Machine-learning estimates, not calculations

At the estimated HSE06 level, the complex formed by beryllium on the carbon site and gallium on the silicon site in 4H-SiC (remark: shallow levels aren't counted) shows a (0/-) charge transition level below the CBM of 2.17 eV.
According to ML-predicted HSE06, the complex formed by carbon on the oxygen site and germanium on the aluminum site in θ-Al₂O₃ (space group C2/m) (remark: shallow levels aren't counted) has a (0/-) charge transition level below the CBM of 2.22 eV.